Estimates, from a fitted model

# ML-estimated enthalpy of formation [eV/atom]; ML-estimated thermal conductivity [W/(m K)]; ML-estimated point of fusion [K]; ML-estimated bulk modulus [GPa]
Sr3PI3 is -1.79 1.0 1415 26
Li13Ge4 is -0.36 7.6 1056 31
Cu3AgSe2 is -0.19 0.45 1118 74
K2FeSnSe4 is -0.86 1.0 986 22
Cu12Sc4S13 is -0.97 1.6 1389 80
FeN2 is 0.14 47 1327 230
ClO3 is -0.12 2.2 220 10
Na3SI (Pm-3m, #221) is -1.33 1.5 1114 23